Surrogate-model predictions

Calculations on TiH₂(101) on a Zr₂Ni(110) substrate with ML-estimated r2SCAN+rVV10 yield an ideal work of separation (W_sep) of 2.7 J/m².
Calculations on YB₆(110) on a RuSe₂(100) substrate with ML-estimated r2SCAN+rVV10 (remark: this method failed a lab check: work of separation) yield an ideal work of separation (W_sep) of 1.8 J/m².